## Eu$_7$I$_2$F$_{12}$ [P4mm]
ML-HSE06 results
optical reflectivity at photon energies below E$_g$: 0.071

## In$_3$TaO$_8$ [P2]
ML-HSE06 results
optical reflectivity at photon energies below E$_g$: 0.118

## SrH$_4$Sb$_2$O$_6$ [P$\bar{1}$]
ML-HSE06 results
optical reflectivity at photon energies below E$_g$: 0.081

## BaMgBe2(AlO3)2F2 [P-3, no. 147]
ML-HSE06 results
optical reflectivity at photon energies below E$_g$: 0.0599

## K$_3$ZnNi$_2$F$_9$ [C2/c]
ML-HSE06 results
optical reflectivity at photon energies below E$_g$: 0.0384

## SnPTe$_3$ [C222$_1$]
ML-r2SCAN and r2SCAN+rVV10 results
optical reflectivity at photon energies below E$_g$: 0.367

## LiLu2CuSe4 [P21]
ML-HSE06 results
optical reflectivity at photon energies below E$_g$: 0.188

## TlLaF4 [P4/mmm]
ML-HSE06 results
optical reflectivity at photon energies below E$_g$: 0.0599

## BiMgSi2O8 [P2/c]
ML-r²SCAN results
optical reflectivity at photon energies below E$_g$: 0.095

## Pr$_2$Be$_2$SiO$_7$ melilite
ML-r²SCAN results
optical reflectivity at photon energies below E$_g$: 0.093

## CaBiGaB$_2$O$_7$ [Cmm2]
ML-r²SCAN results
optical reflectivity at photon energies below E$_g$: 0.109

## Ca2NiTeO6 [Fm-3m]
ML-HSE06 results
optical reflectivity at photon energies below E$_g$: 0.102